Estimates, from a fitted model

The ML-estimated highest phonon frequency ω_max shown by NiLiGe2O6 is 840 cm⁻¹.
Hi all, just a reminder that the ML-estimated highest phonon frequency of Rb2Cu3I8 is 166 cm-1.
Hi all, just a reminder that the ML-estimated highest phonon frequency of Mg2As1.4P0.6O7 is 1100 cm⁻¹.
Take the ML-estimated highest optical mode frequency of MgSeO4 to be 1027 cm⁻¹.
The ML-estimated maximum zone-centre phonon frequency of AlBAs is on the order of 710 wavenumbers.
The material of interest, Ag3Fe(PO4)2, has an ML-estimated highest phonon frequency of 944 cm⁻¹.
Worth remembering: Cl4O2Si6 has an ML-estimated highest optical phonon frequency of 981 cm⁻¹.